Cu$_2$MnO$_4$ (C2/c, No. 15) by ML-r2SCAN -> effective mass of electrons 2.04 m₀